sodium arsenide (space group Cmcm), C dopant on an As site / ML-r2SCAN+rVV10 with HSE06 band edges (remark: further charges may be stable) / transition level above valence band (0/-1): 1.07 eV
Sc6Co7Au2N4 (space group P-3m1) / ML-DFT-r2SCAN / plasma frequency: 2.11 eV